Surrogate-model predictions

A complex of the O interstitial and Al occupying one C site at nearest-neighbour separation in 4H-SiC (P63mc) was studied in ML-predicted HSE06, where its equilibrium binding energy at mid-gap equals 1.1 eV.
The Mg_Be substitutional defect directly beside Cl at a site normally held by O in wurtzite BeO was studied in ML-HSE06, where its binding energy with the Fermi level at mid-gap equals 0.34 eV.
Ba on Hf's site next to Hf on O's site in monoclinic HfO2 (P21/c) was studied in surrogate HSE06 (remark: shallow levels aren't counted), where its transition level above valence band (+5/+4) equals 0.54 eV.
Within estimated HSE06, the W_Al-H_i pair in α-Al2O3 (R-3c) is found to have a binding energy (positive if they attract) (W_Al(+2) + H_i(+1) → W_Al–H_i(+3)) of -0.75 eV.
A single O atom replacing N paired with the Ga interstitial at nearest-neighbour distance in wurtzite GaN was studied in surrogate HSE06, where its binding energy (positive if they attract) (O_N(+1) + Ga_i(+1) + 2 e⁻ → O_N–Ga_i(0)) equals 0.82 eV.
One K atom in an interstitial position in the first coordination shell of the In-on-Ge substitution in germanium was studied in surrogate HSE06, where its energy gain upon In_Ge(-1) + K_i(+1) → In_Ge–K_i(0) equals 0.43 eV.
The Cl_As-P_In complex in In0.5Ga0.5As, with In and Ga in alternate (001) planes (the real alloy is mostly random) was studied in ML-predicted HSE06 (remark: shallow levels aren't counted), where its distance of the +1/0 level below the conduction band equals 0.02 eV.
Within ML-estimated HSE06, Sn atom at an interstitial site [+4] in zircon, ZrSiO4 is found to have a migration barrier of 1.42 eV.
Within ML-predicted HSE06, interstitial Li next to interstitial O in α-SnO (P4/nmm) (remark: shallow levels aren't counted) is found to have a +1/-1 thermodynamic level (from VBM) of 0.28 eV.
Within ML-predicted HSE06, a vacancy of Zn next to interstitial Cl in wurtzite ZnO is found to have a neutral binding energy of 4.16 eV.
Si on Zr's site next to interstitial Cu in monoclinic ZrO2 was studied in ML-estimated HSE06 (remark: shallow levels aren't counted), where its (+2/+1) level measured from the valence band maximum equals 2.5 eV.
The C_Ge-N_O pair in quartz-type GeO2 was studied in ML-predicted HSE06 (remark: shallow levels aren't counted), where its E_C − ε(0/-1) equals 1.73 eV.
Within ML-predicted HSE06, a nearest-neighbor pair of Zn at a Ti site and Al at a Ti site in tetragonal SrTiO3 is found to have an energy lowering upon pairing, Al_Ti(-1) + Zn_Ti(-2) → Al_Ti–Zn_Ti(-3) of -0.11 eV.
Within surrogate HSE06, interstitial vanadium neighboring Lu on a lattice site in carbon (Fd-3m) (remark: shallow levels aren't counted) is found to have a transition level above valence band (0/-1) of 4.74 eV.
A complex of a Sc atom occupying an Y site and interstitial Be in cubic Y2O3 (Ia-3) was studied in surrogate HSE06 (remark: shallow levels aren't counted), where its (+2/0) level measured from the valence band maximum equals 4.41 eV.
Substitutional Y on the Si site immediately neighbouring interstitial C in α-quartz SiO2 was studied in surrogate HSE06, where its binding energy (positive if they attract) (between neutral defects) equals 3.64 eV.
Vacancy-assisted Ba on Ga sites (with V_Ga) [-2] in GaSb (zinc-blende) was studied in surrogate HSE06, where its activation energy for migration equals 2.15 eV.
Within estimated HSE06, a complex of a C atom at an interstitial site and an extra, interstitial Cl atom in zinc-blende CdTe (F-43m) is found to have a binding energy (positive if they attract) (C_i(0) + Cl_i(-1) → C_i–Cl_i(-1)) of 0.47 eV.
A C interstitial paired with interstitial H in bixbyite Sc2O3 was studied in ML-HSE06, where its binding energy associated with C_i(0) + H_i(+1) → C_i–H_i(+1) equals 0.96 eV.
A complex of interstitial Cr and F substituting for O at nearest-neighbour separation in HfZrO4 (Pc) (an ordered alloy) was studied in ML-estimated HSE06 (remark: shallow levels aren't counted), where its +1/0 thermodynamic level (from VBM) equals 4.61 eV.
Within surrogate HSE06, the As_N-Li_Al complex in wurtzite AlN (P63mc) (remark: shallow levels aren't counted) is found to have a transition level above valence band (0/-1) of 2.23 eV.
Within ML-estimated HSE06, the Na_i defect directly beside one Mo atom in place of a host In atom in bixbyite In2O3 (Ia-3) is found to have a binding energy for Mo_In(+1) + Na_i(+1) → Mo_In–Na_i(+2) of -0.32 eV.
O on Si's site next to interstitial Ni in silicon was studied in ML-predicted HSE06 (remark: shallow levels aren't counted), where its location of ε(0/-1) above the valence band edge equals 0.98 eV.
A complex of the boron vacancy and a F_i interstitial in h-BN (P63/mmc) was studied in estimated HSE06 (remark: shallow levels aren't counted), where its 0/-1 level, VBM-referenced equals 2.36 eV.